Neural-network predictions for materials that may not exist (not simulated directly).

When yttrium sulfofluoride (#14) is calculated with ML-r2SCAN meta-GGA, the mean linear CTE at 300 K is 11 10⁻⁶/K.
When SiGe2Pb9O24 (#154) is calculated with ML-r2SCAN meta-GGA, the mean linear CTE at 300 K is 7 10⁻⁶/K.
When PtTiO4 (#31) is calculated with ML-r2SCAN, quasi-harmonic to first order, the α_V/3 at 300 K (r2SCAN) is 5 10⁻⁶/K.
When Hf2TeSe (P-6m2) is calculated with ML-r2SCAN meta-GGA, the mean linear CTE at 300 K is 9 10⁻⁶/K.
We ran ML-r2SCAN meta-GGA on Fe2Co3Au3 (#191) and found that its mean linear CTE at 300 K is 14 10⁻⁶/K.
When Cs4KBi4 (#12) is calculated with ML-r2SCAN+rVV10, quasi-harmonic to first order, the α_V/3 at 300 K (r2SCAN) is 29 10⁻⁶/K.
We ran ML-r2SCAN meta-GGA on Ti3AlB4 (#194) and found that its mean linear CTE at 300 K is 7 10⁻⁶/K.
When N2Si2O7 (#14) is calculated with ML-r2SCAN meta-GGA, the mean linear CTE at 300 K is 14 10⁻⁶/K.